Neural-network predictions (not first-principles results)

[ML-r2SCAN+rVV10 with HSE06 band edges] Pnma PdSi (011)/Fm3̄m Rb₂S (111) contact (remark: this method failed a lab check): Schottky barrier Φ_n = 1.30 eV
[ML-r2SCAN+rVV10 with HSE06 band edges] Im3̄m Li (111)/Fm3̄m CaS (100) contact (remark: this method failed a lab check): Schottky barrier Φ_n = 0.24 eV
[ML-r2SCAN+rVV10 with HSE06 band edges] Pm3̄m TiTc (111)/F4̄3m CdS (100) contact (remark: this method failed a lab check): Schottky barrier Φ_n = 0.35 eV
[ML-r2SCAN+rVV10 with HSE06 band edges] C2/m CuAl (101̄)/Pca2₁ HfO₂ (100) contact (remark: this method failed a lab check): Schottky barrier Φ_n = 1.23 eV